According to ML-r²SCAN, amorphous Zn78Zr16In6 oxide (remark: a learned potential made the glass) has a static relative permittivity of 15.2.